# Learned estimates of DFT results for materials that may not exist (not simulated directly)

| compound | functional | remark | hole barrier from the first layer into the second [eV] |
|---|---|---|---|
| In0.5Al0.0625Ga0.4375As/Al0.125In0.875P heterostructure (substrate: In0.25Al0.75As(001)) | ML-HSE06 with spin–orbit coupling | this method failed a lab check | 0.53 |
| In0.1875Al0.3125Ga0.5P/In0.8125Ga0.1875As0.375P0.625 heterostructure (substrate: GaAs0.75P0.25(001)) | ML-HSE06 with spin–orbit coupling | this method failed a lab check | -0.55 |